Q: What does ML-r2SCAN give for tetragonal SrMg4Ga4 in I4/m?
A: The C13 is 28 GPa.

Q: What does ML-r2SCAN give for hexagonal LaNi3Zn2 in P6/mmm?
A: The R(633 nm) is 62.8 %.

Q: What does ML-r2SCAN give for monoclinic MnV10FeTc4Ru4 in P2/m?
A: The atomisation energy per atom is 5.56 eV/atom.

Task: estimate the ML-r2SCAN result for orthorhombic Nd2SiS5 in Pnma (at 300 kelvin).
Answer: phonon thermal conductivity parallel to c 2.00 W/mK

Task: estimate the ML-r²SCAN+rVV10 result for trigonal Ba8InAs5Se5N in P-3m1.
Answer: plasma frequency along the direction where it is highest 1.64 eV

Task: estimate the ML-r²SCAN+rVV10 result for tetragonal K4ZrS4 in P42/nmc.
Answer: effective mass of conduction electrons within the a–b plane 1.26 m_0

Task: estimate the ML-r²SCAN+rVV10 result for monoclinic Ba3ScAs3 in P21/c.
Answer: density 4.66 g cm⁻³

Task: estimate the ML-r²SCAN+rVV10 result for Ca2CdS3 in Cc.
Answer: density 2.84 g cm⁻³